Surrogate-model predictions

Crystal, Theory, Remark, Work of separation (WoS) [J m⁻²]
cubic LaNi2(100)/orthorhombic Ag2BaSnSe4(001) interface, ML-predicted r2SCAN+rVV10, this method failed a lab check: work of separation, 2.26
tetragonal Cs2HgO2(001)/β-ThCl4(001) interface, ML-predicted r2SCAN+rVV10, -, 0.27
cubic dititanium carbide (100)/hexagonal terbium(0001) interface, ML-predicted r2SCAN+rVV10, -, 2.61
I4/m Nb4N5(001) on P4132 Nb3Al2C(100), ML-predicted r2SCAN+rVV10, -, 3.54